{"formula": "(1 1 3)-oriented La1 O1 Si1 surface", "sg": "P4/nmm", "xc": "ML-r2SCAN meta-GGA", "WF [eV]": 2.8}
{"formula": "YNpSc3Cu4Sn3S12", "sg": "Pnma", "xc": "ML-HSE06 hybrid DFT", "predicted bandgap energy [eV]": 1.5}